ML estimates for real and hypothetical materials (not calculations):

With ML-DFT (r2SCAN), we obtain for Pb₃Si/amorphous hafnium oxide (remark: a learned potential made the glass) an unrelaxed interfacial separation energy per unit area of 0.4 J/m^2.